ML-HSE06 + SOC predicts that AlAs0.0625P0.9375/Al0.125Ga0.875As0.875Sb0.125 on GaAs0.1875P0.8125(110) (remark: this method failed a lab check) has a CBO (second layer relative to the first layer) of 0.28 eV. ML-HSE06 + SOC gives the InGaAs (43.75% In)/Al0.125Ga0.875As0.1875Sb0.8125 heterojunction, strained to InP (001) (remark: this method failed a lab check) a CBO (second layer relative to the first layer) of 0.78 eV. ML-HSE06 + SOC gives the Mg0.3125Cd0.125Zn0.5625O/AlGaN (6.25% Al) heterojunction, strained to Al0.5625Ga0.4375N (10−10) (remark: this method failed a lab check) a CBO (second layer relative to the first layer) of 0.40 eV. ML-HSE06 + SOC gives the InGaAs (75% In)/In0.8125Ga0.1875As0.875Sb0.125 heterojunction, strained to InAs (001) (remark: this method failed a lab check) a CBO (second layer relative to the first layer) of 0.01 eV. ML-HSE06 + SOC gives the InAlAs (31.25% In)/InAlAs (75% In) heterojunction, strained to Zn0.625Cd0.375Se (001) (remark: this method failed a lab check) a CBO (second layer relative to the first layer) of -0.64 eV. ML-HSE06 + SOC predicts that the GaAsP (43.75% P)/GaAsSb (43.75% Sb) heterojunction, strained to AlP (001) (remark: this method failed a lab check) has a CBO (second layer relative to the first layer) of -0.27 eV. ML-HSE06 + SOC predicts that the HgCdTe (68.75% Hg)/Hg0.4375Cd0.5625S0.375Te0.625 heterojunction, strained to CdTe (001) (remark: this method failed a lab check) has a CBO (second layer relative to the first layer) of 0.07 eV. ML-HSE06 + SOC predicts that the GaSb/Al0.0625Ga0.9375As0.25Sb0.75 heterojunction, strained to InAs (001) (remark: this method failed a lab check) has a CBO (second layer relative to the first layer) of -0.24 eV. ML-HSE06 + SOC predicts that the InP/MgS heterojunction, strained to AlP (001) (remark: this method failed a lab check) has a CBO (second layer relative to the first layer) of 0.70 eV. ML-HSE06 + SOC gives the In0.8125Al0.125Ga0.0625As/In0.4375Al0.4375Ga0.125As heterojunction, strained to GaAs (001) (remark: this method failed a lab check) a CBO (second layer relative to the first layer) of 0.49 eV. ML-HSE06 + SOC gives the InGaP (93.75% In)/GaAsSb (50% Sb) heterojunction, strained to GaAs (001) (remark: this method failed a lab check) a CBO (second layer relative to the first layer) of 0.34 eV. ML-HSE06 + SOC predicts that the InGaAs (12.5% In)/AlAsSb (25% Sb) heterojunction, strained to GaAs (110) (remark: this method failed a lab check) has a CBO (second layer relative to the first layer) of 0.04 eV. ML-HSE06 + SOC predicts that Hg0.625Zn0.375S0.8125Te0.1875/Al0.3125Ga0.6875As0.875P0.125 on Zn0.0625Cd0.9375S(001) (remark: this method failed a lab check) has a CBO (second layer relative to the first layer) of 1.02 eV. ML-HSE06 + SOC predicts that the Al0.8125Ga0.1875As0.875P0.125/SiGe (18.75% Ge) heterojunction, strained to GaAs (110) (remark: this method failed a lab check) has a CBO (second layer relative to the first layer) of -0.40 eV. ML-HSE06 + SOC gives the Hg0.0625Zn0.9375S0.8125Te0.1875/Ge heterojunction, strained to GaAs (001) (remark: this method failed a lab check) a CBO (second layer relative to the first layer) of -0.04 eV. ML-HSE06 + SOC gives the AlGaP (68.75% Al)/CdS heterojunction, strained to InP (001) (remark: this method failed a lab check) a CBO (second layer relative to the first layer) of -0.40 eV. ML-HSE06 + SOC predicts that the In0.25Ga0.75As0.75Sb0.25/InAs heterojunction, strained to InP (001) (remark: this method failed a lab check) has a CBO (second layer relative to the first layer) of -0.34 eV. ML-HSE06 + SOC gives the GaAsSb (18.75% Sb)/GaAsP (31.25% P) heterojunction, strained to GaP0.5625Sb0.4375 (001) (remark: this method failed a lab check) a CBO (second layer relative to the first layer) of 0.16 eV. ML-HSE06 + SOC predicts that In0.375Al0.625Sb/InP0.5Sb0.5 on Al0.5Ga0.5Sb(001) (remark: this method failed a lab check) has a CBO (second layer relative to the first layer) of -0.92 eV. ML-HSE06 + SOC predicts that the SiGe (18.75% Ge)/Si heterojunction, strained to Si0.0625Ge0.9375 (001) (remark: this method failed a lab check) has a CBO (second layer relative to the first layer) of -0.14 eV. ML-HSE06 + SOC gives the ZnCdSe (87.5% Zn)/HgMgS (56.25% Hg) heterojunction, strained to InP (001) (remark: this method failed a lab check) a CBO (second layer relative to the first layer) of -0.70 eV. ML-HSE06 + SOC predicts that the InAlSb (50% In)/InGaP (62.5% In) heterojunction, strained to InAs (001) (remark: this method failed a lab check) has a CBO (second layer relative to the first layer) of -0.82 eV. ML-HSE06 + SOC gives the In0.25Ga0.75As0.3125Sb0.6875/Al0.625Ga0.375As0.25Sb0.75 heterojunction, strained to In0.875Al0.125As (001) (remark: this method failed a lab check) a CBO (second layer relative to the first layer) of 0.71 eV. ML-HSE06 + SOC predicts that the ZnMgSe (75% Zn)/AlP heterojunction, strained to GaAs (001) (remark: this method failed a lab check) has a CBO (second layer relative to the first layer) of -0.32 eV.